Calculated results with some random noise added

A nearest-neighbor pair of Li in place of one Al atom and Hf on the Al site in wurtzite AlN [P63mc] was studied in approximate HSE06, where its binding energy of the pair in charge state -1 equals 1.02 eV.